Surrogate-model predictions

We ran estimated HSE06 on the +1 state of H_int in MoS2 (P63/mmc) (bulk 2H) and found that its migration barrier is 0.58 eV.